formula, symmetry, case, method, remark, result
orthorhombic AgSiBiS4, Imma, -, ML-r²SCAN, -, predicted energy gap 0.65 eV
melt-quenched amorphous Lu0.6Si0.27Ta0.13O1.396N0.246, -, -, ML-r²SCAN, a learned potential made the glass, formation energy per atom -2.81 eV/atom
Ag(100) [Fm-3m] deposited on V2O5(001) [P21/m], -, -, ML-r2SCAN+rVV10 with HSE06 band edges, this method failed a lab check, φBn 0.35 eV
Re3Hf gate on HfO2, -, -, ML-r²SCAN, a learned potential made the glass, work of separation W_sep without relaxation 3.49 J/m^2
Ca7Ta9Nb6Ge6N15, C2/m, (001) surface, ML-r²SCAN, -, work function Φ 2.86 eV
orthorhombic iridium platinum beryllium silicide Ir2Pt6BeSi3, Cmmm, "beryllium–platinum anti-site defect pair, charge: 0", ML-r²SCAN, -, formation energy of a pair of neighbouring anti-site defects 1.27 eV
"GaSb/Al0.25Ga0.75As0.125Sb0.875 heterojunction, pseudomorphic on InAs(001)", -, -, ML-HSE06 + spin-orbit coupling, this method failed a lab check, band offset VBM(first layer) − VBM(second layer) 0.17 eV
Zr3Ag gate on HfO2, -, -, ML-r²SCAN, a learned potential made the glass, work of separation W_sep without relaxation 3.06 J/m^2
Cs6Ac4Ce2Te3Se9, P3m1, -, ML-r2SCAN+rVV10, -, electron effective mass m* 13.2 m₀
monoclinic C2Br6BaCl8O4, C2/c, -, ML-r2SCAN+rVV10, -, effective mass (holes) 6.1 m₀
rhombohedral lithium barium phosphate (LiBaPO4), R3, -, ML-r²SCAN, -, shear modulus μ 29.3 GPa
SiGe3O6F4, P321, -, ML-r²SCAN, -, ΔEf -2.34 eV/atom
orthorhombic Ba2In6SiSe12, Pnnm, -, ML-HSE06 with spin-orbit coupling, -, predicted energy gap 1.34 eV
F-43m LiZnN(100) on Immm CsS(101), -, -, ML-r2SCAN+rVV10 with HSE06 band edges, -, band offset VBM(film) − VBM(substrate) 1.62 eV
amorphous Hf84Zr12Y4 oxide, -, -, ML-r2SCAN+rVV10, a learned potential made the glass, formation energy per atom -3.73 eV/atom
"K0.5Ag0.5NbO3/YInO3 heterojunction, pseudomorphic on LaAl0.75In0.25O3(001)", -, -, an ML model of a dielectric-dependent hybrid + spin-orbit coupling, this method failed a lab check, band offset VBM(first layer) − VBM(second layer) 0.42 eV
MnV6Sb3Rh, P-62m, -, ML-r²SCAN, -, predicted energy gap 0.00 eV
CsZr2OTe2, P4/mmm, -, ML-HSE, -, predicted energy gap 0.00 eV
triclinic ReH19C8N2O, P-1, -, ML-r2SCAN+rVV10, -, effective mass (holes) 21.8 m₀
tetragonal magnesium hydride (MgH2), P42/mnm, (100) slab, ML-r²SCAN, -, IP 6.45 eV
orthorhombic La-Mg-Ag-Au compound La4Mg28Ag5Au15, Ima2, -, ML-r²SCAN, -, ΔEf -0.51 eV/atom
"PbTiO3/LaGaO3 heterojunction, pseudomorphic on NaTa0.5Sb0.5O3(001)", -, -, an ML model of a dielectric-dependent hybrid + spin-orbit coupling, this method failed a lab check, band offset CBM(second layer) − CBM(first layer) 2.16 eV
K8Sr4MgZn3P8, P-1, -, ML-r2SCAN+rVV10, -, shear modulus μ 17.5 GPa
"I4/mmm SnF4(001) on Fd-3m Ge(110), fit 2", -, -, ML-r2SCAN+rVV10, this method failed a lab check, interfacial work of separation 0.57 J/m^2
Zr2TiSnC2, P63/mmc, -, ML-HSE, -, predicted energy gap 0.00 eV
trigonal LiCaYZn3N4, P3m1, -, ML-r2SCAN+rVV10, -, B0 138 GPa
rhombohedral Mn2Ge10H8C3NO10, R3, -, ML-r2SCAN+rVV10, -, B0 33.3 GPa
trigonal Mn3Hg3Se4S2, P-3, -, ML-GW (G0W0@r2SCAN), -, predicted energy gap 0.97 eV
Ba2Pd3AgSb4, P-4m2, -, ML-r2SCAN+rVV10, -, plasma frequency 3.88 eV
melt-quenched amorphous Zr0.74Al0.17Hf0.09O0.766N0.766, -, -, ML-r2SCAN+rVV10, a learned potential made the glass, Young modulus 154 GPa
melt-quenched amorphous 77.6SiO2–20.4ZrO2–2B2O3 (mol%), -, -, ML-r²SCAN, a learned potential made the glass, εs 5.49
"CdTe/ZnCdSe (Zn content 18.75%) heterojunction, pseudomorphic on CdTe(001)", -, -, ML-HSE06 + spin-orbit coupling, this method failed a lab check, band offset VBM(first layer) − VBM(second layer) 0.36 eV